Estimated by a model fitted to DFT

According to ML-predicted HSE06, a nearest-neighbor pair of a Fe_i interstitial and a Zr atom occupying a Si site in α-quartz SiO2 has a binding energy (positive if they attract) (Zr_Si(0) + Fe_i(+2) → Zr_Si–Fe_i(+2)) of 0.42 eV. According to ML-HSE06, a C_Al substitution paired with substitutional P on the La sublattice in rhombohedral LaAlO3 has a complex binding energy with E_F at the conduction band's bottom of 1.55 eV. At the ML-estimated HSE06 level, a single B atom replacing In in the first coordination shell of the Na-on-In substitution in zinc-blende InP shows a binding energy with pair and constituents neutral of 0.43 eV. According to ML-estimated HSE06, Sn occupying one Al site immediately neighbouring the Li_i defect in α-Al2O3 has a fixed-charge binding energy for Sn_Al(-1) + Li_i(+1) → Sn_Al–Li_i(0) of 0.88 eV. At the surrogate HSE06 level, a boron atom occupying a silicon site paired with a sulfur atom occupying a carbon site in 3C-SiC (F-43m) shows a binding energy at E_F = the valence band's top of 1.7 eV. At the surrogate HSE06 level, tellurium replacing an oxygen atom paired with zirconium replacing a gallium atom in beta-Ga2O3 (C2/m) shows a binding energy (positive if they attract) (Te_O(+4) + Zr_Ga(+1) → Te_O–Zr_Ga(+5)) of -1.2 eV. According to ML-predicted HSE06, Zr on Be's site next to Zr on Be's site in wurtzite BeO has a complex binding energy, Zr_Be(-2) + Zr_Be(0) → Zr_Be–Zr_Be(-2) of 2.76 eV. According to ML-predicted HSE06, a complex of an Al_Hf substitution and a W atom occupying a Hf site in HfZrO4 (Pc) (an ordered alloy) has a binding energy (positive if they attract) (Fermi level at the conduction band's bottom) of -0.28 eV. At the surrogate HSE06 level, B occupying one Mg site as a nearest neighbour of a single As atom replacing Mg in MgO (Fm-3m) shows a pair binding energy (As_Mg(+3) + B_Mg(+1) → As_Mg–B_Mg(+4)) of 0.11 eV. At the ML-HSE06 level, the In-on-Zn substitution paired with substitutional C on the Se site at nearest-neighbour distance in zinc-blende ZnSe (F-43m) shows a binding energy (positive if they attract) (C_Se(-2) + In_Zn(+1) → C_Se–In_Zn(-1)) of 1.22 eV. At the ML-predicted HSE06 level, the Lu_Hf substitutional defect next to the F_O substitutional defect in HfO2 (Pca21) shows a binding energy (positive if they attract) (F_O(-1) + Lu_Hf(-1) → F_O–Lu_Hf(-2)) of 0.22 eV. According to ML-estimated HSE06, the Cl_i-H_i pair in alpha-GaN has a binding energy at E_F = the conduction band's bottom of 0.72 eV.